Compound, Space group, System, Functional, Result
Ag12Be4Mg10Te3O29, R-3m, -, ML-r²SCAN, effective mass of holes 2.27 m_e
Ba6AsP2I3, P1, -, ML-r2SCAN+rVV10, effective mass of holes 5.6 m_e
O16H15N3, P-1, -, ML-r2SCAN+rVV10, effective mass of holes 38 m_e
BeCaSrAs2, Ibam, carriers: holes, "ML-HSE06 with spin-orbit coupling where it matters, averaged at 300 K, over all directions", average hole effective mass (HSE06) 0.38 m_e
Ta12MoO33, C2, -, "ML-r2SCAN, averaged at 300 K, over all directions", mean hole effective mass mh* 6.9 m_e
Sn7ReHf2KO22, P312, -, ML-r²SCAN, effective mass of holes 5.7 m_e
Ca3MgCo3Se7, Pmm2, -, ML-r²SCAN, effective mass of holes 1.93 m_e
P22H28I2N4O2PtS2, P-1, -, ML-r2SCAN+rVV10, effective mass of holes 7.5 m_e